Neural-network predictions for real and hypothetical materials (not simulated directly):

[ML-r2SCANh] orthorhombic Mg31Cu2B2S36 (Cmcm) (remark: without LO-TO splitting): maximum zone-center phonon frequency (no LO-TO splitting) = 592 cm⁻¹
[ML-r2SCAN+U] ZnCr2F6 (C2/m) (remark: without LO-TO splitting): maximum zone-center phonon frequency (no LO-TO splitting) = 519 cm⁻¹
[ML-r2SCAN+rVV10] GeBi8Te10Pt3Se5 (P-43m) (remark: without LO-TO splitting): maximum zone-center phonon frequency (no LO-TO splitting) = 181 cm⁻¹
[ML-r²SCAN] cubic BaZnSn2O5 (Pm-3m) (remark: without LO-TO splitting): maximum zone-center phonon frequency (no LO-TO splitting) = 574 cm⁻¹
[ML-r2SCANh] Sr4Sm4Ga3AlO16 (C2) (remark: without LO-TO splitting): maximum zone-center phonon frequency (no LO-TO splitting) = 766 cm⁻¹
[ML-r2SCANh] Na5Mg6Al5Zn4Se10S10 (P21) (remark: without LO-TO splitting): maximum zone-center phonon frequency (no LO-TO splitting) = 469 cm⁻¹
[ML-r²SCAN] rhombohedral B4COCl6 (R3m) (remark: without LO-TO splitting): maximum zone-center phonon frequency (no LO-TO splitting) = 1543 cm⁻¹
[ML-r²SCAN] tetragonal YZr9Zn6In2Cu (P4/mmm) (remark: without LO-TO splitting): maximum zone-center phonon frequency (no LO-TO splitting) = 230 cm⁻¹
[ML-r²SCAN] monoclinic KCsO (C2/m) (remark: without LO-TO splitting): maximum zone-center phonon frequency (no LO-TO splitting) = 286 cm⁻¹
[ML-r²SCAN] monoclinic Gd12Nb6MoP7O52 (P21/c) (remark: without LO-TO splitting): maximum zone-center phonon frequency (no LO-TO splitting) = 1048 cm⁻¹
[ML-r²SCAN] rhombohedral Ca4N2HBr (R-3m) (remark: without LO-TO splitting): maximum zone-center phonon frequency (no LO-TO splitting) = 746 cm⁻¹
[ML-r²SCAN] monoclinic HgAu2F8 (P21/c) (remark: without LO-TO splitting): maximum zone-center phonon frequency (no LO-TO splitting) = 615 cm⁻¹
[ML-r²SCAN] RbIO4 (I41/a) (remark: without LO-TO splitting): maximum zone-center phonon frequency (no LO-TO splitting) = 865 cm⁻¹
[ML-r²SCAN] orthorhombic GeSbSe (Pnna) (remark: without LO-TO splitting): maximum zone-center phonon frequency (no LO-TO splitting) = 289 cm⁻¹
[ML-r2SCAN+rVV10] orthorhombic Ca(NH3)2Br2 (Pnma) (remark: without LO-TO splitting): maximum zone-center phonon frequency (no LO-TO splitting) = 3706 cm⁻¹
[ML-r2SCAN+U] monoclinic TlCoGaF6 (Pm) (remark: without LO-TO splitting): maximum zone-center phonon frequency (no LO-TO splitting) = 563 cm⁻¹
[ML-r²SCAN] hexagonal Ra10Hf3Zr2O20 (P63/mmc) (remark: without LO-TO splitting): maximum zone-center phonon frequency (no LO-TO splitting) = 758 cm⁻¹
[ML-r²SCAN] La2Ge2TeC2N2 (Cm) (remark: without LO-TO splitting): maximum zone-center phonon frequency (no LO-TO splitting) = 2123 cm⁻¹
[ML-r²SCAN] orthorhombic La2CuGe6 (Amm2) (remark: without LO-TO splitting): maximum zone-center phonon frequency (no LO-TO splitting) = 261 cm⁻¹
[ML-r²SCAN] monoclinic K3MoO3(NO4) (C2/m) (remark: without LO-TO splitting): maximum zone-center phonon frequency (no LO-TO splitting) = 1350 cm⁻¹
[ML-r²SCAN] Fe10TaNb9O40 (C2) (remark: without LO-TO splitting): maximum zone-center phonon frequency (no LO-TO splitting) = 871 cm⁻¹
[ML-r2SCAN+rVV10] monoclinic Rb2TiPH2 (P21/m) (remark: without LO-TO splitting): maximum zone-center phonon frequency (no LO-TO splitting) = 1390 cm⁻¹
[ML-r2SCAN+rVV10] tetragonal Bi4CaSe7 (I41/a) (remark: without LO-TO splitting): maximum zone-center phonon frequency (no LO-TO splitting) = 199 cm⁻¹
[ML-HSEsol] tetragonal BaGeP2 (P41212) (remark: without LO-TO splitting): maximum zone-center phonon frequency (no LO-TO splitting) = 404 cm⁻¹